Surrogate-model predictions

## Pm-3m MgPd(111) on I4/m Hf5Te4(100)
ML-estimated r2SCAN+rVV10 results
ideal work of separation: 1.7 J/m^2

## Pnma Cr3C(011) on R-3c LaCuO3(11-20)
ML-estimated r2SCAN+rVV10 results
ideal work of separation: 5.5 J/m^2

## Pm-3m HoMg(100) on Cmc21 WP2(010)
ML-estimated r2SCAN+rVV10 results
ideal work of separation: 3.5 J/m^2

## HoMg(100) [Pm-3m] on CaI<sub>2</sub>(0001) [P-3m1]
ML-estimated r2SCAN+rVV10 results
remark: this method failed a lab check: work of separation
ideal work of separation: 0.4 J/m^2

## Pt(111) on Ta-ended TaN(10−11) (tungsten carbide structure)
ML-estimated r2SCAN+rVV10 results
remark: this method has passed no lab check, and failed one on pairs that react
ideal work of separation: 5.3 J/m^2

## MgO(100) [Fm-3m] on OsSb<sub>2</sub>(101) [Pnnm]
ML-estimated r2SCAN+rVV10 results
ideal work of separation: 0.6 J/m^2

## CuInO<sub>2</sub>(01-12) [R-3m] on Th<sub>2</sub>N<sub>2</sub>Te(101) [I4/mmm]
ML-estimated r2SCAN+rVV10 results
ideal work of separation: 1.1 J/m^2

## Ti<sub>3</sub>SiC<sub>2</sub>(0001) [P6<sub>3</sub>/mmc] on ZnAs(001) [Pbca]
ML-estimated r2SCAN+rVV10 results
remark: this method failed a lab check: work of separation
ideal work of separation: 3 J/m^2